Estimates from a network trained on simulations for materials that may not exist (not calculations)

In5MnRu4 (space group P4/mmm, #123) by ML-r²SCAN → spin polarisation of current 2 %
CaGaIrO6 (space group P-31c) by ML-r²SCAN → spin polarisation of current 100 %
CuPdRu2Sc4 (space group R-3m, #166) by ML-r²SCAN → spin polarisation of current 13 %
Au2FeIr (space group Pmmn, #59) by ML-r²SCAN → spin polarisation of current 51 %
Ag2CoNbY8 (space group Cc, #9) by ML-r²SCAN → spin polarisation of current -2 %
Cr3ErIr3Ni3Y2 (space group F-43m, #216) by ML-r²SCAN (remark: 4f moments left out) → spin polarisation of current 6 %
Ni6ScSe2 (space group I4mm, #107) by ML-r²SCAN → spin polarisation of current 15 %
Fe10Ga2Ge6Zr5 (space group R-3, #148) by ML-r²SCAN → spin polarisation of current 26 %
Fe2Rh3Ga3 (space group Pmmm) by ML-r²SCAN → spin polarisation of current 40 %
Cu2S4Ti (space group Fd-3m, #227) by ML-r²SCAN → spin polarisation of current -54 %
AuMnTe2 (space group Ibam, #72) by ML-r2SCAN+rVV10 → spin polarisation of current 66 %
CoRb10VY (space group Imm2, #44) by ML-r²SCAN → spin polarisation of current 5 %
CrIrO8Sc2 (space group Cmmm, #65) by ML-r²SCAN → spin polarisation of current 64 %
HNi2Sr15Zn6 (space group Cmmm, #65) by ML-r²SCAN → spin polarisation of current -3 %
Au2Ni8Ru (space group P-1, #2) by ML-r²SCAN → spin polarisation of current 57 %
Fe2PdS4 (space group P-4m2) by ML-r2SCAN+rVV10 → spin polarisation of current 23 %
MgRu6Ta5 (space group Immm, #71) by ML-r²SCAN → spin polarisation of current 14 %
Al5HfMn2 (space group I4/mmm, #139) by ML-r²SCAN → spin polarisation of current -5 %
Al2HfMn2TiZr2 (space group P4mm, #99) by ML-r²SCAN → spin polarisation of current 20 %
Co2VZr (space group P4/mmm, #123) by ML-r²SCAN → spin polarisation of current 27 %
Cr3Si2 (space group P4/mbm, #127) by ML-r²SCAN → spin polarisation of current 0 %
Co4PtTc (space group F-43m, #216) by ML-r²SCAN → spin polarisation of current 10 %
FeCo6Cu6Ge2PdO16 (space group Pm) by ML-r²SCAN → spin polarisation of current -7 %
Co3Hf4Zn (space group R-3m, #166) by ML-r²SCAN → spin polarisation of current 58 %
FeGeNiGa (space group F-43m) by ML-r²SCAN → spin polarisation of current 47 %
FeNiSn3Te13Y3 (space group P-3m1, #164) by ML-r2SCAN+rVV10 → spin polarisation of current 6 %
Bi2GeIr5 (space group Pbam, #55) by ML-r²SCAN → spin polarisation of current 19 %
CoFeInV (space group F-43m, #216) by ML-r²SCAN → spin polarisation of current 32 %
CeOs2Sn2 (space group I4/mmm) by ML-r²SCAN → spin polarisation of current -5 %
P4Sr4V3 (space group Pm, #6) by ML-r²SCAN → spin polarisation of current 0 %
CrMnMoNb (space group F-43m, #216) by ML-r²SCAN → spin polarisation of current -20 %
Al2CuZr4 (space group I4mm, #107) by ML-r²SCAN → spin polarisation of current 1 %